Machine-learning estimates for known or invented materials

Ti-Co-Zn-Hg compound Ti2CoZnHg (P4/mmm, #123) by ML-r2SCAN meta-GGA -> interband ε2 (0.5 eV) 50
Ag-Pd-Zn compound AgPd3Zn9 (C2/m, #12) by ML-r2SCAN meta-GGA -> interband ε2 (0.5 eV) 107
zirconium scandium gallium boride Zr3Sc18Ga5B10 (I-4, #82) by ML-r2SCAN meta-GGA -> interband ε2 (0.5 eV) 43.9
calcium palladium phosphide CaPd4P3 (P4/mmm, #123) by ML-r2SCAN meta-GGA -> interband ε2 (0.5 eV) 40.9
Ba-Zn-Sn compound BaZn3Sn2 (P-1, #2) by ML-r2SCAN meta-GGA -> interband ε2 (0.5 eV) 41.2
IrAg2FeZnMn3 (R3m, #160) by ML-r2SCAN meta-GGA -> interband ε2 (0.5 eV) 70
Pd6La2GeB (R-3m, #166) by ML-r2SCAN meta-GGA -> interband ε2 (0.5 eV) 67
Mg-Cr-Rh compound Mg5CrRh6 (Immm, #71) by ML-r2SCAN meta-GGA -> interband ε2 (0.5 eV) 77